It is known that Sr2MgV2(H2S5)2 has an ML-estimated refractive index of 2.4. In Rb2PtBr6 (rubidium platinum bromide) the ML-estimated index n is 2.1 at room temperature.